Compound, Symmetry, Functional, Birefringence at long wavelengths
triclinic P12H7CuF5N, "P-1, #2", ML-r²SCAN+rVV10 shifted to the HSE06 gap, 0.175